These calculated values have been blurred a little, so none is exact

formula & symmetry & case & method & remark & result \\
\hline
monoclinic HfO2 & P21/c & Sc on Hf's site next to interstitial Cu & approximate HSE06 & - & energy of the 0/-2 transition above the valence band top 5.52 eV \\
quartz (SiO2) & P3221 & substitutional C on the O site as a nearest neighbour of one P atom in place of a host Si atom & approximate HSE06 & C_O–P_Si(-1) is lower with its parts further apart & transition level below conduction band (0/-1) 3.4 eV \\
4H-SiC & - & Mg on Si's site next to interstitial C & approximate HSE06 & Mg_Si–C_i can rearrange into a lower defect & transition level below conduction band (0/-1) 1.09 eV \\
Hf0.5Zr0.5O2 in hafnia's polar orthorhombic form, with Hf and Zr in alternate (001) planes & - & vacancy on the Hf sublattice paired with Si occupying one Hf site at nearest-neighbour distance & approximate HSE06 & the host may rearrange around Si_Hf–v_Hf(0); the host may rearrange around Si_Hf–v_Hf(-1) & position of the 0/-1 level above the VBM 1.7 eV \\
monoclinic ZrO2 & P21/c & Sr on the Zr sublattice next to the Mg_Zr substitutional defect & approximate HSE06 & the host may rearrange around Mg_Zr–Sr_Zr(-2) & binding energy of the -2 complex 1.32 eV \\
α-Al2O3 & - & Ge on Al's site next to interstitial H & approximate HSE06 & - & binding energy in the neutral charge state 2.37 eV \\
β-Ga2O3 & - & complex of Sn at a Ga site and an O atom at an interstitial site & approximate HSE06 & - & binding energy of the complex formed via Sn_Ga(+1) + O_i(-2) → Sn_Ga–O_i(-1) 0.96 eV \\
zinc-blende ZnSe & - & Cl atom at an interstitial site [+1] & approximate r2SCAN & - & migration barrier (in all three dimensions) 0.1 eV \\
rock-salt MgO & - & Na occupying one Mg site and a vacant Mg site on neighbouring sites & approximate HSE06 & - & defect-pair binding energy for Na_Mg(0) + v_Mg(+1) → Na_Mg–v_Mg(+1) 1.04 eV \\
α-GaN & - & Zn_Ga-V_Ga complex & approximate HSE06 & Zn_Ga–v_Ga(-4) may not be converged; Zn_Ga–v_Ga can rearrange into a lower defect & binding energy at E_F = the conduction band's bottom -1.26 eV \\
wurtzite AlN & - & nearest-neighbor pair of an extra, interstitial H atom and B substituting for Al & approximate HSE06 & - & binding energy (attraction positive) for B_Al(0) + H_i(+1) → B_Al–H_i(+1) 1.58 eV \\
bixbyite In2O3 & Ia-3 & Sn_In-O_i pair & approximate HSE06 & - & binding energy of the complex formed via Sn_In(+1) + O_i(0) → Sn_In–O_i(+1) 0.05 eV \\